Read every value below as a machine-learned estimate of what the stated method would give, not as a calculation or measurement. Some random noise has been added.

With ML-estimated HSE06, the defect binding energy (pair and separate parts all uncharged, positive means bound) for Cl at an interstitial site immediately neighbouring the Ni_i defect in silicon is 0.13 eV.
With ML-estimated HSE06, the trap binding energy (last interstitial only, all species neutral, positive if trapped) for a vacancy decorated with three Sn on adjacent substitutional sites in germanium after capturing a single F interstitial is 2.13 eV.
According to ML-estimated HSE06, the binding energy (drop in energy from two distant neutral defects to one neutral pair) for interstitial B paired with Ba occupying one Si site at nearest-neighbour distance in SiGe, ordered as zinc blende (the real alloy is random) equals about 2.48 eV.
ML-estimated HSE06 pair binding strength (energy by which the neutral pair lies below its separate neutral constituents) for a single Mg atom replacing Ge adjacent to a substitutional Bi atom in germanium: 1.4 eV.
For a system consisting of a complex of one vacancy and two Ga and two Si on adjoining lattice sites in germanium, the ML-estimated HSE06 full dissociation energy (cost of separating the cluster into a vacancy and individual dopants, all neutral) is 0.75 eV.
In this work, the attachment energy (one extra neutral interstitial joining a neutral cluster, positive if bound) for an interstitial Hf atom attached to a vacancy whose nearest neighbours include four C in Si at the ML-estimated HSE06 level is 5.9 eV.
We consider the first-neighbour pair formed by a single Se atom replacing Si and an interstitial Mn atom in silicon (remark: all defects neutral), for which the ML-estimated HSE06 pairwise binding energy is about 0.86 eV.
Method: ML-estimated HSE06; property: incremental interstitial binding energy; structure: interstitial Nb attached to a vacant site bordered by two In in substitutional positions in Si (remark: all defects neutral); value: about 1.9 eV.
The ML-estimated HSE06 data give the binding energy (separated minus paired, all defects neutral) for the Ca_Ge substitutional defect with the Sb_Si substitutional defect as its nearest neighbour in SiGe (F-43m) as 1.8 eV.
